Estimates, from a fitted model

Columns: ML-estimated longitudinal sound velocity [km/s]; ML-estimated total thermal conductivity [W m⁻¹ K⁻¹]
Co0.04Fe2.81O4 (Fd-3m, cubic) | 7.5, 9
SrSi2NiO6 | 6.7, 3.8
Ti2Al | 6.9, 13
BaHg2P2 | 3.18, 1.8
Co2.7Ba0.3Si0.9Sb0.1 | 5.4, 7.2
AuBr4 | 1.92, 0.76
SrGd2ZnO5 (Pnma) | 5.3, 1.8
Y2BeTe4 | 3.54, 1.4
CePd2O6 | 5.9, 8
NaAl | 5.0, 13
NiIn2Te4 | 2.86, 1.4
Nb3Ni | 5.7, 11
LaWClO4 | 4.17, 2.1
Al2SbAs | 5.2, 23
SrH4SO6 | 4.67, 1.0
CoMo3S4 | 5.2, 3.5
Ni12W7Sc2 | 5.3, 20
Ba2SiSb4S10 | 3.38, 0.62
Mg2GeS4 | 5.7, 2.1